Machine-learning estimates, not calculations

ML-estimated r²SCAN+rVV10 run on cubic ScPtSb(110) deposited on β-Li3Sb(110) finished: work of separation = 1.77 J/m²